Machine-learning estimates (not simulated directly).

Compound	Symmetry	Method	Remark	Result
Im-3m Ta(110) on Fm-3m PbS(100)	-	ML-r2SCAN+rVV10 with HSE06 band edges	this method failed a lab check	electron barrier height 0.1 eV
trinickel silicide (100) deposited on hexagonal cadmium sulfide (11-20)	-	ML-r2SCAN+rVV10	this method failed a lab check	interface separation energy 2.2 J m⁻²
tetragonal Ce$_2$PdGa$_{10}$	I4/mmm, #139	ML-r2SCAN meta-GGA	-	predicted bandgap 0.0 eV
amorphous SiO$_2$/HfO$_2$ with a mixed-oxide dipole layer (50% Sn, 50% Zr)	-	ML-r2SCAN meta-GGA	a learned potential made the glass; this method failed a lab check; the HfO2 is largely crystalline	ΔV$_T$ -0.10 V